Hg₂Mn₂OSe₂F₂ (space group I4/mmm), migration of the F interstitial, ion charge: -1, path: the easiest by ML-HSE06 on a learned potential's paths => migration barrier 0.27 eV